Machine-learning estimates, not calculations

1. Fm-3m KI(100) on P3121 GaAsO4(01-12): ML-r²SCAN+rVV10 interface separation energy 0.35 J m-2
2. cubic Cu₃Au(111)/cubic CaTe(100) stack: ML-r²SCAN+rVV10 (remark: this method failed a lab check: work of separation) interface separation energy 1.02 J m-2
3. monoclinic HfS₃(001)/tetragonal SnO₂(101) stack: ML-r²SCAN+rVV10 interface separation energy 0.31 J m-2
4. cubic Fe(100)/C15 LuIr₂(100) stack: ML-r²SCAN+rVV10 interface separation energy 3.54 J m-2
5. P63/mmc Ti(10-11) on Cmcm NbB(111): ML-r²SCAN+rVV10 interface separation energy 4.82 J m-2
6. hexagonal Cd(0001)/rhombohedral CaCO₃(101̄1) stack: ML-r²SCAN+rVV10 (remark: this method failed a lab check: work of separation) interface separation energy 0.4 J m-2
7. aragonite-type NdBO₃(100)/rhombohedral ZnPdF₆(0001) stack: ML-r²SCAN+rVV10 interface separation energy 1.49 J m-2
8. AgMg(110) on Ni2B(112) (CuAl2 structure): ML-r²SCAN+rVV10 (remark: this method has passed no lab check, and failed one on pairs that react) work of interfacial separation per unit area 2.97 J m-2